# A fitted model's guesses for materials that may not exist (not simulated directly)

Task: estimate the ML-r2SCAN with hybrid band edges result for the amorphous Zn<sub>0.9</sub>Nb<sub>0.1</sub>O<sub>1.15</sub>/4H-SiC interface (remark: a learned potential made the glass; this method failed a lab check).
Answer: electron barrier -1.54 eV

Q: What does ML-r2SCAN with hybrid band edges give for the amorphous Ho<sub>0.7</sub>Zr<sub>0.3</sub>O<sub>1.65</sub>/4H-SiC interface (remark: a learned potential made the glass; this method failed a lab check; 4f levels left out)?
A: The electron barrier is 0.16 eV.

Task: estimate the ML-r2SCAN with hybrid band edges result for amorphous Si0.7Hf0.3O2 on monolayer WSe2 (remark: a learned potential made the glass; this method failed a lab check).
Answer: electron barrier 1.99 eV

Task: estimate the ML-r2SCAN with hybrid band edges result for the amorphous Al<sub>0.6</sub>In<sub>0.4</sub>O<sub>1.29</sub>N<sub>0.14</sub>/tungsten diselenide monolayer interface (remark: a learned potential made the glass; this method failed a lab check).
Answer: electron barrier -0.42 eV